Machine-learning estimates for known or invented materials (not first-principles results)

In(101) on BaO-ended BaTiO3(001) (cubic perovskite structure) / ML-r2SCAN+rVV10 with HSE06 band edges / electron barrier: 0.8 eV